Formula; Space group; Functional; Estimated band gap [eV]
Hf₄GeO₃; #140; ML-r2SCAN+rVV10; 0.00
Zr₄Al₄B₇; #139; ML-GGA-PBEsol; 0.00
Ti₁₉AsTe₃₆; #164; ML-r²SCAN; 0.00
Ba₄Sr₅; #139; ML-r²SCAN; 0.00
Ag3Ti3S8; R-3m; ML-vdW-DF3-opt2; 0.00
Si5O2Cl2; P21; ML-r²SCAN; 1.54
HfTa₂W₄; #139; ML-r²SCAN; 0.00
Be₃Si₄CN₆; #1; ML-r²SCAN; 4.42
Zn₅SeS₄; #164; ML-r2SCAN+rVV10; 1.48
Sr2MgSn9; P4/mmm; ML-r²SCAN; 0.00
ZrPdAlGe; #129; ML-r²SCAN; 0.00
LiIn2AsTe2; I-4m2; ML-r2SCAN+rVV10; 1.00